Machine-learning estimates, not calculations

[surrogate r2SCAN+rVV10] InTaO4(010)–TiAl(101) interface (remark: this method failed a lab check: a work of adhesion's change between two substrates): work of separation W_sep = 2.7 J/m^2